Pt2CuSn (P4); ML-r2SCAN meta-GGA; r.m.s. Fermi speed: 8.3 ×10⁵ m/s
Sc4RhCd (F-43m); ML-r2SCAN meta-GGA; r.m.s. Fermi speed: 1.31 ×10⁵ m/s